Estimates from a network trained on simulations for materials that may not exist (not first-principles results)

With ML-r2SCAN+rVV10 with HSE06 band edges, we obtain for RbLuSe2(0001) contacted by TiSi2(010) (Cmcm) (remark: this method failed a lab check) a Schottky barrier to the conduction band of 2.70 eV.